All results below come from a machine-learned surrogate that estimates what the named method would give; none is a calculation or measurement. Some random noise has been added.

With exchange and correlation described by estimated r2SCAN, the relaxed separation work (lower of the values for leaving the impurity on the film or on the substrate) for Rh(001) in contact with ScPO4(100) (zircon structure) across an interface containing 6.1e14 atoms/cm² of H (remark: not checked against measurements) is 0.4 J/m2.
System: the interface between Co(0001) and X1 oxyorthosilicate-type La2SiO5(100) containing 0.50 ML of O (remark: this method failed a lab check: a work of adhesion's change between two substrates); functional: estimated r2SCAN+rVV10; separation energy per unit area (after relaxation, impurity kept on the side that minimizes the energy): 0.6 J/m².
Checked the estimated HSE06 neutral complex binding energy for a complex of the N-on-P substitution and the Li interstitial at nearest-neighbour separation in zinc-blende GaP and got 0.6 eV.
[estimated r2SCAN+rVV10] The relaxed adhesion energy (work per area to split the interface, minimized over which surface keeps the impurity) for Ir(001) bonded to rock salt-type LiF(110) with an amount of O equivalent to 1/4 ML in between (remark: this method failed a lab check: a work of adhesion's change between two substrates) is 0.58 J/m2.
The short answer is that the estimated HSE06 neutral-pair binding energy (positive when the pair is more stable than its separate neutral parts) for the Y_Hf substitutional defect paired with the Mn_i defect at nearest-neighbour distance in monoclinic HfO2 is 5.13 eV.
Question: For an interface holding a sheet density of 1.0e15 Si atoms per cm² between NiAl(110) and γ-LiAlO2-type LiAlO2(100) (remark: this method failed a lab check: a work of adhesion's change between two substrates), what is the relaxed separation work (lower of the values for leaving the impurity on the film or on the substrate) in estimated r2SCAN+rVV10? Answer: 0.8 J/m2.
Note on Ga substituting for Ti directly beside a single Co interstitial in rutile TiO2: binding energy (cost of moving the two defects far apart, all species neutral) with estimated HSE06 is about 3.8 eV.
Estimated r2SCAN+rVV10 relaxed work of separation for Ni(111) bonded to bixbyite-type Y2O3(110) with 1.4e15 S atoms per square centimetre in between (remark: this method failed a lab check: a work of adhesion's change between two substrates): 0.80 J/m2.
Based on estimated r2SCAN+rVV10, the relaxed interfacial work of separation for an overlayer of CuZn(110) on Mo2C(111) (ζ-Fe2N structure) with H at a dose of 5.4e14 cm^-2 at the buried interface (remark: this method has passed no lab check, and failed one on pairs that react) is estimated at 2.30 J/m2.
Our estimated r2SCAN+rVV10 estimate of the relaxed separation work (lower of the values for leaving the impurity on the film or on the substrate) for a layer of K(110) on a substrate of FeB-type TiSi(001) with a sheet density of 8.5e14 Zr atoms per cm² sandwiched between them (remark: this method has passed no lab check, and failed one on pairs that react) is 0.79 J/m2.
With estimated r2SCAN, the segregation energy (energy change on moving the dopant from inside the semiconductor to its most stable interface site) for B substituting for Si sitting between the amorphous Ho2Si2O7 film and the Si(001) surface (remark: an idealized interface; a learned potential made the glass) is 0.03 eV.
